# Output of a DFT surrogate for real and hypothetical materials

At the ML-r²SCAN+rVV10 level, MgSb2Ga2 (R-3m, No. 166) shows a ΔEf of -0.17 eV/atom.
According to ML-HSE, CsNdCdO3 (I4_1/amd, No. 141) has a ΔEf of -2.04 eV/atom.
At the ML-r²SCAN+U level, K3Mg2CoF9 (P-3m1, No. 164) shows a ΔEf of -3.31 eV/atom.
At the ML-r²SCAN level, EuHg3 (P6_3/mmc, No. 194) shows a ΔEf of -0.48 eV/atom.